# Predictions of a model fitted to DFT for possibly hypothetical materials (not simulated directly)

[ML-HSE06, on the structure from r2SCAN+U] Cu2NiSO6 [I212121]: high-frequency dielectric constant (HSE06) = 3.63
[an ML model of a learned potential] Si0.45Ta0.27Y0.16Ti0.12O2.055 glass: ρ_mass = 4.27 g/cm^3